Q: What does ML-r2SCAN give for zinc on aluminum nitride (0001)?
A: The specific interfacial energy is 1.66 J m-2.

Task: estimate the ML-r2SCAN, quasi-harmonic to first order result for Zr32TlZn7S3N21 [Amm2, orthorhombic].
Answer: α_V/3 at room temperature (r2SCAN) 7.7 ×10⁻⁶ K⁻¹

Task: estimate the ML-r2SCAN result for Ba2FeCr2TiO8 [Pmn21].
Answer: bulk modulus K 145 GPa

Task: estimate the ML-HSE06 result for Pr3Pu2O9 [P-1, triclinic].
Answer: high-frequency dielectric constant ε_∞ 4.69

Q: What does ML-r2SCAN+U give for NaSr3Li2Fe3F18 [P21/c, monoclinic] (evaluated at temperature T = 300 K)?
A: The k_L (no isotope scattering) is 1.10 W/(m K).

Q: What does ML-r2SCAN give for Mg6PbO8 [Fm-3m, cubic]?
A: The ε_s is 10.7.

Task: estimate the ML-r2SCAN result for Rb2KInH6 [Fm-3m, cubic].
Answer: shear modulus 14.1 GPa

Task: estimate the ML-r2SCAN+D4 result for AlGeSe3 [P-31m, trigonal].
Answer: Tr(κ_L)/3 of the isotopically pure material at room temperature (BTE, r2SCAN functional) 6.6 W/(m K)

Q: What does ML-r2SCAN give for Pb3ZrTi2O9 [Cm, monoclinic]?
A: The electron band mass is 1.44 m_0.

Q: What does ML-r2SCAN with HSE06's shift give for amorphous Ag47Ga3Se32S18 (remark: a learned potential made the glass; this method failed a lab check)?
A: The predicted Tauc bandgap E_g is 1.06 eV.

Task: estimate the ML-PBEsol result for K7RbZrU4Ni7Se16 [P-42m].
Answer: predicted band gap 0.00 eV

Q: What does ML-HSE06 + spin-orbit coupling give for an InP0.375As0.625/In0.125Al0.625Ga0.25Sb heterostructure grown on Ge(110) (remark: this method failed a lab check)?
A: The conduction band offset E_c(In0.125Al0.625Ga0.25Sb) − E_c(InAs0.625P0.375) is 0.32 eV.